# Output of a DFT surrogate (not simulated directly)

formula; space group; method; refractive index n
CsNbP2S7; C2, monoclinic; ML-HSE06 hybrid DFT; 2.18